Calculated results with some random noise added

monoclinic zirconium dioxide, interstitial Li (Li(i)) diffusion, singly positive by approximate r2SCAN => migration energy for two-dimensional diffusion in the (1 0 0) plane 1.18 eV